Estimated by a model fitted to DFT

According to estimated HSE06 hybrid DFT, B on W's site next to Ta on W's site in 2H-WS2 in P63/mmc (remark: shallow levels aren't counted) has an ε(-2/-3) − Ev of 1.16 eV. According to ML-estimated HSE06 hybrid DFT, carbon on the gallium site neighboring a native gallium interstitial in alpha-gallium mononitride (remark: shallow levels aren't counted) has an ε(+2/+1) − Ev of 2.48 eV. At the estimated HSE06 hybrid DFT level, a vacancy of O next to interstitial K in beta-Ga2O3 in C2/m (remark: shallow levels aren't counted) shows an ε(+3/+1) − Ev of 2.4 eV. At the estimated HSE06 hybrid DFT level, Sc on C's site next to interstitial Fe in 3C-SiC in F-43m (remark: shallow levels aren't counted) shows an ε(+3/+2) − Ev of 0.22 eV. According to estimated HSE06 hybrid DFT, a sodium interstitial defect neighboring a sodium interstitial defect in diamond cubic elemental silicon (remark: shallow levels aren't counted) has an ε(+2/0) − Ev of 0.98 eV. At the ML-predicted HSE06 hybrid DFT level, carbon on the oxygen site neighboring a silicon monovacancy in low quartz (silicon(IV) oxide) (remark: shallow levels aren't counted) shows an ε(+2/+1) − Ev of 3.52 eV. According to ML-HSE06 hybrid DFT, fluorine on the germanium site neighboring phosphorus on the germanium site in zinc-blende Si₀.₅Ge₀.₅ (ordered alloy) (remark: shallow levels aren't counted) has an ε(+2/0) − Ev of 0.5 eV. According to ML-estimated HSE06 hybrid DFT, B on Hf's site next to interstitial Li in monoclinic HfO2 in P21/c (remark: shallow levels aren't counted) has an ε(+1/0) − Ev of 0.78 eV. At the surrogate HSE06 hybrid DFT level, zinc at a substitutional site neighboring zinc at a substitutional site in diamond-cubic germanium in Fd3̄m (remark: shallow levels aren't counted) shows an ε(-3/-4) − Ev of 0.7 eV. At the surrogate HSE06 hybrid DFT level, niobium on the germanium site neighboring tellurium on the oxygen site in rutile germanium(IV) oxide (remark: shallow levels aren't counted) shows an ε(+3/+2) − Ev of 0.97 eV. At the estimated HSE06 hybrid DFT level, antisite boron on the nitrogen sublattice neighboring lithium on the boron site in hexagonal boron nitride (remark: shallow levels aren't counted) shows an ε(-1/-2) − Ev of 4.43 eV. According to ML-predicted HSE06 hybrid DFT, silver on the aluminum site neighboring a hydrogen interstitial defect in wurtzite aluminium nitride (remark: shallow levels aren't counted) has an ε(0/-1) − Ev of 1.52 eV. According to ML-estimated HSE06 hybrid DFT, gallium on the silicon site neighboring an oxygen interstitial defect in β-trisilicon tetranitride in P6₃/m (remark: shallow levels aren't counted) has an ε(0/-1) − Ev of 0.96 eV. At the ML-estimated HSE06 hybrid DFT level, tungsten on the hafnium site neighboring yttrium on the hafnium site in zircon-type hafnium(IV) silicate (remark: shallow levels aren't counted) shows an ε(-4/-5) − Ev of 7.21 eV. According to ML-predicted HSE06 hybrid DFT, B on Al's site next to S on O's site in alpha-Al2O3 in R-3c (remark: shallow levels aren't counted) has an ε(+4/+2) − Ev of 1 eV. At the ML-estimated HSE06 hybrid DFT level, barium on the zirconium site neighboring gallium on the zirconium site in monoclinic zirconium(IV) oxide (remark: shallow levels aren't counted) shows an ε(-1/-3) − Ev of 2.21 eV. According to ML-HSE06 hybrid DFT, B on Ce's site next to Ge on Ce's site in ceria (CeO2) in Fm-3m (remark: shallow levels aren't counted) has an ε(-1/-3) − Ev of 3.11 eV. At the ML-HSE06 hybrid DFT level, C on Te's site next to I on Te's site in zinc-blende CdTe in F-43m (remark: shallow levels aren't counted) shows an ε(+1/-1) − Ev of 0.27 eV. According to ML-predicted HSE06 hybrid DFT, beryllium on the zirconium site neighboring silicon on the hafnium site in ordered Hf₀.₅Zr₀.₅O₂ in Pc (ordered alloy) (remark: shallow levels aren't counted) has an ε(+2/+1) − Ev of 0.68 eV. At the estimated HSE06 hybrid DFT level, manganese on the gallium site neighboring nitrogen on the arsenic site in zinc-blende gallium monoarsenide in F4̄3m (remark: shallow levels aren't counted) shows an ε(0/-1) − Ev of 0.35 eV. At the estimated HSE06 hybrid DFT level, gallium on the phosphorus site neighboring a fluorine interstitial defect in zinc-blende indium monophosphide in F4̄3m (remark: shallow levels aren't counted) shows an ε(+1/0) − Ev of 0.47 eV. At the ML-HSE06 hybrid DFT level, tantalum on the zinc site neighboring a zinc monovacancy in zinc-blende ZnS in F4̄3m (remark: shallow levels aren't counted) shows an ε(+1/-1) − Ev of 0.57 eV. At the surrogate HSE06 hybrid DFT level, tin on the indium site neighboring a cobalt interstitial defect in cubic diindium trioxide (remark: shallow levels aren't counted) shows an ε(+3/+2) − Ev of 1.54 eV. According to estimated HSE06 hybrid DFT, nitrogen on the oxygen site neighboring sodium on the lanthanum site in A-type lanthanum sesquioxide (remark: shallow levels aren't counted) has an ε(+2/+1) − Ev of 2.15 eV.